Predictions of a model fitted to DFT (not first-principles results).

ML-r2SCAN+rVV10 run on 60MgO·24SiO2·16BaO glass (remark: a learned potential made the glass) finished: elastic modulus (E) = 87 GPa
ML-r2SCAN+rVV10 run on amorphous Lu56La29Si15 oxide (remark: a learned potential made the glass) finished: elastic modulus (E) = 98 GPa
ML-r2SCAN+rVV10 run on 53.3GeO2·35.6TiO2·11.1P2O5 glass (remark: a learned potential made the glass) finished: elastic modulus (E) = 59 GPa
ML-r2SCAN+rVV10 run on amorphous Y76P17Zr7 oxide (remark: a learned potential made the glass) finished: elastic modulus (E) = 104 GPa
ML-DFT (r2SCAN) run on amorphous Fe63Co20B12Si5 (remark: a learned potential made the glass; the modulus is about 15% above a fully relaxed glass's) finished: elastic modulus (E) = 163 GPa
ML-r2SCAN+rVV10 run on amorphous Ti35Sb15Se50 (remark: a learned potential made the glass) finished: elastic modulus (E) = 47.6 GPa
ML-r2SCAN+rVV10 run on amorphous Hf89In7B4 oxynitride with 44% N (remark: a learned potential made the glass) finished: elastic modulus (E) = 158 GPa
ML-r2SCAN+rVV10 run on 57SiO2·37ZnO·6TeO2 glass (remark: a learned potential made the glass) finished: elastic modulus (E) = 64 GPa
ML-DFT (r2SCAN) run on non-crystalline Ni52Nb14B34 (remark: a learned potential made the glass; the modulus is about 15% above a fully relaxed glass's) finished: elastic modulus (E) = 184 GPa
ML-r2SCAN+rVV10 run on Si20C23O9H48 glass (2.309 g/cc) (remark: a learned potential made the glass) finished: elastic modulus (E) = 126 GPa
ML-r2SCAN+rVV10 run on (Y2O3)0.89(Al2O3)0.11 glass (remark: a learned potential made the glass) finished: elastic modulus (E) = 113 GPa
ML-r2SCAN+rVV10 run on 40.8Al2O3·29.6ZrO2·29.6HfO2 glass (remark: a learned potential made the glass) finished: elastic modulus (E) = 151 GPa
ML-r2SCAN+rVV10 run on amorphous Al45Hf32Zr23 oxide (remark: a learned potential made the glass) finished: elastic modulus (E) = 149 GPa
ML-r2SCAN+rVV10 run on 34.7Al2O3·26.6In2O3·38.7ZrO2 glass (remark: a learned potential made the glass) finished: elastic modulus (E) = 128 GPa
ML-r2SCAN+rVV10 run on 67SnO2·33GeO2 glass (remark: a learned potential made the glass) finished: elastic modulus (E) = 104 GPa
ML-r2SCAN+rVV10 run on Si0.7Sr0.3O1.322N0.252 glass (remark: a learned potential made the glass) finished: elastic modulus (E) = 76 GPa
ML-r2SCAN+rVV10 run on 34.2Al2O3·28.2BaO·22.8TiO2·14.8WO3 glass (remark: a learned potential made the glass) finished: elastic modulus (E) = 76 GPa
ML-r2SCAN+rVV10 run on 42.9Al2O3·38.6HfO2·18.6SiO2 glass (remark: a learned potential made the glass) finished: elastic modulus (E) = 141 GPa
ML-r2SCAN+rVV10 run on 76.6HfO2·17ZrO2·6.4La2O3 glass (remark: a learned potential made the glass) finished: elastic modulus (E) = 136 GPa
ML-r2SCAN+rVV10 run on 29.9Nb2O5·36.4SiO2·18.2HfO2·15.6ZrO2 glass (remark: a learned potential made the glass) finished: elastic modulus (E) = 77 GPa
ML-r2SCAN+rVV10 run on Co43C26N31 glass (2.970 g/cc) (remark: a learned potential made the glass) finished: elastic modulus (E) = 319 GPa
ML-DFT (r2SCAN) run on non-crystalline Fe72B16P12 (remark: a learned potential made the glass; the modulus is about 15% above a fully relaxed glass's) finished: elastic modulus (E) = 166 GPa
ML-r2SCAN+rVV10 run on amorphous Co78Y22 oxynitride with 15% N (remark: a learned potential made the glass) finished: elastic modulus (E) = 104 GPa
ML-r2SCAN+rVV10 run on Nb56Sb31B13 glass (remark: a learned potential made the glass) finished: elastic modulus (E) = 104 GPa